Surrogate-model predictions

## P-6m2 WC(10-10) on F-43m CuCl(110)
ML-r²SCAN+rVV10 results
remark: this method failed a lab check: work of separation
work of separation: 1.33 J/m²

## Ni3B(010) (Pnma)/V2AlC(0001) (P63/mmc)
ML-r²SCAN+rVV10 results
work of separation: 5.73 J/m²

## Pm-3n Mo3Ga(111) on Pnma BaH2(001)
ML-r²SCAN+rVV10 results
remark: this method failed a lab check: work of separation
work of separation: 2.04 J/m²

## BN(110) (F-43m)/Cu2O(110) (Pn-3m)
ML-r²SCAN+rVV10 results
work of separation: 1.36 J/m²

## HfB12(111) (Fm-3m)/Ga2O3(0001) (R-3c)
ML-r²SCAN+rVV10 results
remark: this method failed a lab check: work of separation
work of separation: 2.08 J/m²

## RuAl(110) (Pm-3m)/ZnSb2O6(100) (P42/mnm)
ML-r²SCAN+rVV10 results
remark: this method failed a lab check: work of separation
work of separation: 2.72 J/m²

## V8N(100) (P42/mnm)/CoSi(100) (P213)
ML-r²SCAN+rVV10 results
work of separation: 4.89 J/m²

## YRh2(111) (Fd-3m)/K2Se(111) (Fm-3m)
ML-r²SCAN+rVV10 results
remark: this method failed a lab check: work of separation
work of separation: 1.29 J/m²

## YZn(100) (Pm-3m)/Ba4As2O(110) (I4/mmm)
ML-r²SCAN+rVV10 results
remark: this method failed a lab check: work of separation
work of separation: 1.1 J/m²

## Pt2Ge3(100) (Pnma)/CoAl(111) (Pm-3m)
ML-r²SCAN+rVV10 results
work of separation: 4.23 J/m²

## R-3 Pd20Te7(11-20) on Fm-3m CdF2(111)
ML-r²SCAN+rVV10 results
remark: this method failed a lab check: work of separation
work of separation: 0.59 J/m²

## Sc2C(0001) (P-3m1)/In(001) (I4/mmm)
ML-r²SCAN+rVV10 results
work of separation: 2.3 J/m²

## Cmmm Nb5B6(010) on Fd-3m Si(111)
ML-r²SCAN+rVV10 results
remark: this method failed a lab check: work of separation
work of separation: 3.94 J/m²

## P-6m2 WC(10-10) on Cmcm BaPdS2(010)
ML-r²SCAN+rVV10 results
remark: this method failed a lab check: work of separation
work of separation: 1.01 J/m²

## P6/mmm ZrB2(10-11) on Fm-3m InTe(111)
ML-r²SCAN+rVV10 results
work of separation: 1.38 J/m²

## SrSn(001) (Cmcm)/MgWO4(010) (P2/c)
ML-r²SCAN+rVV10 results
remark: this method failed a lab check: work of separation
work of separation: 0.56 J/m²

## P6/mmm YSi2(10-11) on Pm-3m ZrIr3(110)
ML-r²SCAN+rVV10 results
work of separation: 4.77 J/m²

## P21/c MoO2(10-1) on Fm-3m DyH2(111)
ML-r²SCAN+rVV10 results
work of separation: 2.89 J/m²

## ZnGeP2(100) (I-42d)/CaO(100) (Fm-3m)
ML-r²SCAN+rVV10 results
work of separation: 0.48 J/m²

## R-3m LiPb(01-12) on Im-3m Ir3Ge7(110)
ML-r²SCAN+rVV10 results
work of separation: 1.59 J/m²

## Ag(111) (Fm-3m)/KBrO3(11-20) (R3m)
ML-r²SCAN+rVV10 results
remark: this method failed a lab check: work of separation
work of separation: 0.63 J/m²

## P63/mcm Hf5Ge3(10-11) on Fm-3m PaN(111)
ML-r²SCAN+rVV10 results
work of separation: 3.07 J/m²

## Nb3B4(001) (Immm)/PbTe(100) (Fm-3m)
ML-r²SCAN+rVV10 results
remark: this method failed a lab check: work of separation
work of separation: 2.1 J/m²

## BeTe(111)B (F-43m)/Sr2NI(0001) (R-3m)
ML-r²SCAN+rVV10 results
work of separation: 0.17 J/m²